Estimates for ideal, clean interfaces

Crystal  Functional  Remark  Result
CuAu(101) deposited on TaN-ended Ta2N(11−21)  estimated r2SCAN+rVV10  this method has passed no lab check, and failed one on pairs that react  interfacial cleavage energy 3.14 J/m²
P63/mmc Ti2InN(0001) on P21/m ZrTe3(001)  estimated r2SCAN+rVV10  -  work of separation (WoS) 2.42 J/m²
film of SiTe2(10-10) on Nb2Se(100)  estimated r2SCAN+rVV10  -  work of separation (WoS) 1.24 J/m²
film of cubic GaN(111)B on KLaO2(0001)  estimated r2SCAN+rVV10  -  work of separation (WoS) 1 J/m²
film of TiAl(101) on Ti2GaN(0001)  estimated r2SCAN+rVV10  -  work of separation (WoS) 4.2 J/m²
film of Ir(100) on Mo2C(111)  estimated r2SCAN+rVV10  -  work of separation (WoS) 5.27 J/m²
film of Mg(0001) on Ti8C5(0001)  estimated r2SCAN+rVV10  -  work of separation (WoS) 3.08 J/m²
film of TaIr3(100) on NaCl(110)  estimated r2SCAN+rVV10  this method failed a lab check: work of separation  work of separation (WoS) 0.71 J/m²
film of V3B4(001) on CaSO4(010)  estimated r2SCAN+rVV10  this method failed a lab check: work of separation  work of separation (WoS) 1.04 J/m²
film of CrB4(100) on Zr3Te(100)  estimated r2SCAN+rVV10  -  work of separation (WoS) 4.54 J/m²
film of In4Se3(010) on MgSiAs2(001)  estimated r2SCAN+rVV10  -  work of separation (WoS) 0.45 J/m²
film of V2O5(001) on WSe2(0001)  estimated r2SCAN+rVV10  -  work of separation (WoS) 0.23 J/m²
film of Ti3AlC(100) on Ca(100)  estimated r2SCAN+rVV10  -  work of separation (WoS) 1.57 J/m²
Im-3m Nb(110) on Pnma LaInO3(001)  estimated r2SCAN+rVV10  this method failed a lab check: work of separation  work of separation (WoS) 3.52 J/m²
film of PbClF(001) on SrO(100)  estimated r2SCAN+rVV10  -  work of separation (WoS) 0.34 J/m²
Sr(001) deposited on C49-type TiSi2(111)  estimated r2SCAN+rVV10  this method has passed no lab check, and failed one on pairs that react  interfacial cleavage energy 1.69 J/m²
I4/mcm Cr5B3(112) on Im-3m W(100)  estimated r2SCAN+rVV10  -  work of separation (WoS) 5.73 J/m²
film of Ta(100) on Y2BiO2(103)  estimated r2SCAN+rVV10  -  work of separation (WoS) 2.38 J/m²
film of In(110) on Ge(111)  estimated r2SCAN+rVV10  this method failed a lab check: work of separation  work of separation (WoS) 1.5 J/m²
film of MgAu(110) on BaZnO2(10-10)  estimated r2SCAN+rVV10  this method failed a lab check: work of separation  work of separation (WoS) 1.41 J/m²
Cmcm ZrSi(111) on I4/mcm Co2B(101)  estimated r2SCAN+rVV10  -  work of separation (WoS) 3.7 J/m²
Fddd TiGe2(010) on P63mc MgTe(10-10)  estimated r2SCAN+rVV10  this method failed a lab check: work of separation  work of separation (WoS) 0.69 J/m²
film of Mo2GaC(0001) on Hf2Ge(101)  estimated r2SCAN+rVV10  -  work of separation (WoS) 4.39 J/m²
film of AgLaOS(001) on Cu2HgSiTe4(001)  estimated r2SCAN+rVV10  -  work of separation (WoS) 1.04 J/m²